According to ML-r2SCAN, the crystalline Lu–Al2O3 interface (remark: a learned potential made the glass; this method failed a lab check) has an effective work function of 3.32 eV.
According to ML-r2SCAN, the In3Lu–HfO2 interface (remark: a learned potential made the glass; this method failed a lab check) has an effective work function of 3.53 eV.
At the ML-r2SCAN level, crystalline Cu on amorphous HfSiO4 with 4.5 O/nm² between them (remark: a learned potential made the glass; this method failed a lab check) shows an effective work function of 5.86 eV.
At the ML-r2SCAN level, the Mo3Sc–SiO2 interface (remark: a learned potential made the glass; this method failed a lab check) shows an effective work function of 3.54 eV.
According to ML-r2SCAN, the largely disordered Zr3Tc–Al2O3 interface (remark: a learned potential made the glass; this method failed a lab check) has an effective work function of 3.58 eV.
At the ML-r2SCAN level, the BeHf–Al2O3 interface, interfacial oxygen 7 nm⁻² (remark: a learned potential made the glass; this method failed a lab check) shows an effective work function of 3.53 eV.
According to ML-r2SCAN, AgIn on amorphous Al2O3 with 7 O/nm² between them (remark: a learned potential made the glass; this method failed a lab check) has an effective work function of 5.29 eV.
According to ML-r2SCAN, the Tl3Re–SiO2 interface (remark: a learned potential made the glass; this method failed a lab check) has an effective work function of 3.72 eV.
At the ML-r2SCAN level, the largely disordered Rh–ZrO2 interface (remark: a learned potential made the glass; this method failed a lab check) shows an effective work function of 4.82 eV.
According to ML-r2SCAN, the crystalline CoPtN2–ZrO2 interface (remark: a learned potential made the glass; this method failed a lab check) has an effective work function of 4.47 eV.
At the ML-r2SCAN level, the Cr3Pt–HfO2 interface (remark: a learned potential made the glass; this method failed a lab check) shows an effective work function of 4.13 eV.
At the ML-r2SCAN level, the crystalline W3Pt–ZrO2 interface, interfacial oxygen 2 nm⁻² (remark: a learned potential made the glass; this method failed a lab check) shows an effective work function of 4.24 eV.